Machine-learned estimates follow: all values approximate what the named method would give, and none is a calculation or measurement. Some random noise has been added.

Density functional theory with ML-HSE06 puts the neutral-pair binding energy for La substituting for Ge and an interstitial B atom side by side in Ge (Fd-3m) at 2.8 eV.
Within the ML-r2SCAN approximation, the work of separation (relaxed separated slabs minus the joined interface, per unit area, with the impurity on its preferred side) for Rh(111) in contact with PtSi(011) (MnP structure) across an interface containing an amount of F equivalent to 0.21 ML (remark: not checked against measurements) takes the value about 1.6 J/m2.
Result for a defect pair in SiGe, ordered as zinc blende (the real alloy is random) with P on the Ge sublattice next to an extra Ni atom between lattice sites (remark: all defects neutral), ML-HSE06 level, defect-pair binding energy: 0.85 eV.
If ML-r2SCAN is used for an interface between PdSi and SiGe(110) containing a substitutional As atom (remark: an idealized interface), the resulting segregation energy (best interface site versus semiconductor bulk, negative values favour pile-up) is -1.1 eV.
ML-HSE06 binding energy for SiGe, ordered as zinc blende (the real alloy is random) with Pd occupying one Ge site sitting right next to a single Re atom replacing Ge (remark: all defects neutral): -0.02 eV.
In the case of the Sn monovacancy with substitutional Sc on the Sn site as its nearest neighbour in SnO2 (P42/mnm), the binding energy (drop in energy from two distant neutral defects to one neutral pair) from ML-HSE06 is -0.1 eV.
When the Be_Si substitutional defect at the interface of Si(111) with an overlayer of Ta5Si3 (remark: an idealized interface) is treated with ML-r2SCAN, the segregation energy (minimum dopant energy over interface sites minus its energy within the semiconductor) is -2.8 eV.
The ML-HSE06 result for the interstitial detachment energy (cost of moving the added interstitial far from the cluster, all species neutral) of Co at an interstitial site attached to the Al4V complex in Si is 2.4 eV.
The ML-r2SCAN solute segregation energy (energy with the dopant at its preferred interface site less that with it in the semiconductor) for an extra Au atom between lattice sites where Sc meets Ge(110) (remark: an idealized interface) is -3.3 eV.
As for Nb at an interstitial site at the junction of PtSn4 and Si(110) (remark: an idealized interface), the bulk-to-interface transfer energy (dopant energy at the best interface site minus that in the semiconductor) with ML-r2SCAN comes out at -1.6 eV.
The table lists the ML-HSE06 pair binding energy (neutral charge states, negative if unbound) for a vacancy on the O sublattice with substitutional Sr on the Si site as its nearest neighbour in Si2N2O as 5.6 eV.
For reference, the ML-r2SCAN bulk-to-interface transfer energy (dopant energy at the best interface site minus that in the semiconductor) for Te substituting for Si where Sr (fcc) meets Si(110) (remark: an idealized interface) is about -4.80 eV.
The entry for the Mo-on-Si substitution and the Ni_i defect in adjacent positions in the silicon lattice records the ML-HSE06 neutral-pair binding energy (positive when the pair is more stable than its separate neutral parts) as 1.6 eV.
The ML-HSE06 result for the interstitial detachment energy (cost of moving the added interstitial far from the cluster, all species neutral) of Ge containing a single vanadium interstitial attached to a cluster of one B substituted next to a vacancy is 4.2 eV.
For the neutral-pair binding energy (positive when the pair is more stable than its separate neutral parts) of a single Zn interstitial directly beside vanadium occupying one Ge site in SiGe, ordered as zinc blende (the real alloy is random), ML-HSE06 yields 1.67 eV.
Note on the defect in Ge (Fd-3m) made by adding one Pt atom in an interstitial position to a complex of one vacancy and one In on adjoining lattice sites: interstitial detachment energy (cost of moving the added interstitial far from the cluster, all species neutral) with ML-HSE06 is 3.0 eV.
With exchange and correlation described by ML-r2SCAN, the segregation energy (dopant energy at the best interface site minus that inside the semiconductor) for the Fe_i defect at the plane of contact between CoSi and Ge(001) (remark: an idealized interface) is -3.4 eV.
